Surrogate-model predictions for possibly hypothetical materials (not simulated directly)

## MgSr3SiN4 (Pnna, No. 52)
ML-HSE06 results
estimated band gap Eg: 2.67 eV

## PbFeO4B (P4_2/m, No. 84)
ML-r²SCAN, quasi-harmonic to first order results
r2SCAN-calculated average linear thermal expansivity at T = 300 K: 9.3 ppm/°C

## Rh4Ni2In2Ti4C3 (P4/mmm, No. 123), (100) facet
ML-r2SCAN results
E_vac − EF: 4.22 eV

## amorphous Al58Se42 oxide
ML-r2SCAN results
remark: a learned potential made the glass
estimated energy gap including band tails: 3.44 eV

## largely disordered Au3Lu on amorphous HfO2 with 7 O/nm² between them
ML-r2SCAN results
remark: a learned potential made the glass; this method failed a lab check
effective work function: 4.97 eV

## SiTe2O6 (P2_1/c, No. 14), H interstitial defect
ML-HSE06 results
remark: further charges may be stable
ε(0/−) − Ev: 4.09 eV

## Rb2S3 (Cmc2_1, No. 36)
ML-r²SCAN+rVV10 results
static dielectric constant ε0: 6.23

## Al4FePu (Pmma, No. 51), (001) facet
ML-r2SCAN results
E_vac − EF: 3.30 eV

## GaNbMn2BClO12 (I-4, No. 82)
ML-r²SCAN, quasi-harmonic to first order results
r2SCAN-calculated average linear thermal expansivity at T = 300 K: 9.6 ppm/°C

## Co3Be3Mn3Si4 (P-1, No. 2)
ML-r2SCAN results
rigidity modulus: 117 GPa

## amorphous Sr16P61Te23
ML-r²SCAN with HSE06's shift results
remark: a learned potential made the glass; this method failed a lab check
estimated Tauc gap: 1.29 eV

## Ag(001) on top of NaF(110) (rock salt structure)
ML-r²SCAN+rVV10 with HSE06 band edges results
barrier height ΦBn: 3.65 eV